Machine-learning estimates, not calculations

Task: estimate the surrogate r2SCAN+rVV10 result for hexagonal LaCu₂ (10-11)/orthorhombic GeS (100) (remark: this method failed a lab check: work of separation).
Answer: work of separation 1.38 J/m²

Task: estimate the surrogate r2SCAN+rVV10 result for Fm-3m BaS(100) on Cc Cu2SnS3(010).
Answer: work of separation 0.62 J/m²

Task: estimate the surrogate r2SCAN+rVV10 result for bcc V (100)/tetragonal BaTiO₃ (100) (remark: this method failed a lab check: work of separation).
Answer: work of separation 3.23 J/m²

Task: estimate the surrogate r2SCAN+rVV10 result for I41/amd Mg2NF(101) on Fm-3m PbS(111).
Answer: work of separation 0.46 J/m²

Task: estimate the surrogate r2SCAN+rVV10 result for cubic NiAl (110)/hexagonal Hf₅Ge₃ (10-11).
Answer: work of separation 2.94 J/m²

Q: What does surrogate r2SCAN+rVV10 give for bcc Mo (100)/cubic V₃Sb (100)?
A: The work of separation is 4.95 J/m².

Q: What does surrogate r2SCAN+rVV10 give for cubic TiW (100) [bcc (100)]/B2 TiRe (110)?
A: The work of separation is 4.81 J/m².

Q: What does surrogate r2SCAN+rVV10 give for Pm-3n W(111) on Im-3m Fe(110)?
A: The work of separation is 5.2 J/m².

Task: estimate the surrogate r2SCAN+rVV10 result for cubic Mg₂Sn (110)/half-Heusler YPtSb (110).
Answer: work of separation 1.81 J/m²

Task: estimate the surrogate r2SCAN+rVV10 result for B2 TiTc (110)/L10 NbIr (110).
Answer: work of separation 5.21 J/m²

Task: estimate the surrogate r2SCAN+rVV10 result for β′-TaRu (101)/cubic PbTe (100) (remark: this method failed a lab check: work of separation).
Answer: work of separation 1.96 J/m²

Q: What does surrogate r2SCAN+rVV10 give for NiAs-type RhTe (10-10)/orthorhombic CsPbBr₃ (010) (remark: this method failed a lab check: work of separation)?
A: The work of separation is 0.28 J/m².

Q: What does surrogate r2SCAN+rVV10 give for cubic PbTe (111)/hexagonal WS₂ (0001)?
A: The work of separation is 0.28 J/m².

Task: estimate the surrogate r2SCAN+rVV10 result for hcp Tl (0001)/cubic RuAl (110).
Answer: work of separation 2.03 J/m²

Q: What does surrogate r2SCAN+rVV10 give for tetragonal SnO (001)/orthorhombic Ge₂ON₂ (110)?
A: The work of separation is 0.98 J/m².

Task: estimate the surrogate r2SCAN+rVV10 result for P63/mmc C(0001) on R-3m LiRhO2(10-14) (remark: this method failed a lab check: work of separation).
Answer: work of separation 0.64 J/m²